Machine-learning estimates, not calculations

{"formula": "cubic TlBr(110)/tetragonal Tb₂O₂Te(103) interface", "xc": "estimated r2SCAN+rVV10", "work of separation [J/m²]": 0.67}
{"formula": "cubic Sc₃InN(110)/tetragonal CuInS₂(110) interface", "xc": "estimated r2SCAN+rVV10", "remark": "this method failed a lab check: work of separation", "work of separation [J/m²]": 2.08}
{"formula": "orthorhombic SiS₂(100)/wurtzite-derived Zn₂PN₃(100) interface", "xc": "estimated r2SCAN+rVV10", "work of separation [J/m²]": 0.37}
{"formula": "perovskite NdRhO₃(001)/cubic GaAs(110) interface", "xc": "estimated r2SCAN+rVV10", "work of separation [J/m²]": 1.67}